Estimated by a model fitted to DFT

| Formula | Theory | Remark | Work of separation (WoS) [J m⁻²] |
|---|---|---|---|
| HfSi₂(010) on a Ge(110) substrate | ML-r²SCAN+rVV10 | this method failed a lab check: work of separation | 2.48 |
| Pnma PtGe(001) on P-421c Pd4S(110) | ML-r²SCAN+rVV10 | - | 3.15 |